Machine-learning estimates for materials that may not exist.

ML-DFT-r2SCAN predicts that amorphous HfO2 with a Tl3Co metal gate (remark: a learned potential made the glass; this method failed a lab check) has an effective metal work function of 3.87 eV.

ML-DFT-PBEsol predicts that TaMn8Si7N16 [I-4] has a shear modulus of 87 GPa.

ML-r2SCAN+rVV10 predicts that C6H6BNO4 [P21] has an electron effective mass of 5.3 m_e.

ML-DFT-r2SCAN gives tin in cobalt at 600 K an intergranular segregation free energy of -0.65 eV.

ML-r2SCAN+rVV10 gives Cd6CaBa11Sb12 [P21/c] (at 300 K) a κL (isotopically pure) of 0.81 W m-1 K-1.

ML-HSE06+SOC predicts that the interface of Zn0.25Hg0.75S0.8125Se0.1875 with In0.875Ga0.125As (substrate: InP(001)) (remark: this method failed a lab check) has a ΔEc (In0.875Ga0.125As relative to Zn0.25Hg0.75S0.8125Se0.1875) of 0.31 eV.

ML-r2SCAN with HSE06 band edges gives B on the Al site in MgAlO4B [Ccc2] (remark: further charges may be stable) a (+1/0) thermodynamic transition level above the valence band edge of 1.33 eV.

ML-r2SCAN+rVV10 gives the (212) surface of SnNbF6 [P-1] an E_vac − E_VBM of 4.81 eV.

ML-DFT-r2SCAN predicts that Ra3Ga4Cu2Si3Pd9 [P63mc] has a ΔHf of -0.59 eV per atom.

ML-DFT-r2SCAN gives a neutral Dy vacancy in Dy2Ni3OsGe4 [P-4m2] (Dy-rich) a formation energy E_f of 4.29 eV.

ML-DFT-HSE06 predicts that C5H12BrNO [P21/m] has a predicted E_gap of 6.47 eV.

ML-DFT-r2SCAN predicts that a (110)-oriented surface of Pt2ScGe2 [P21/c] has a surface formation energy of 1.13 J/m^2.